Compound	Symmetry	System	Method	Remark	Result
Cu2InAlTe4	#121	point defect Mg_Al	ML-r²SCAN+rVV10 with HSE06 band edges	further charges may be stable	ε(0/1−) − Ev 0.03 eV
Mg3Zn5Si4O16	#3	-	ML-HSE06	-	formation energy from the elements -2.44 eV per atom
FeAs4	C2221	N on As's site	ML-r²SCAN with HSE06 band edges	further charges may be stable	ε(1+/0) − Ev 0.76 eV
Hf4SiN2H	Cmcm	neutral N vacancy, N-rich	ML-r2SCAN	-	formation energy 3.51 eV